Estimates, from a fitted model

Each compound, then its ML-estimated E_g [electron-volts]
Ga₀.₆₈In₀.₃₂As₀.₇₆Sb₀.₂₄ (space group F-43m, cubic) | 0.66
Cs2Pb3Cl10 | 3.9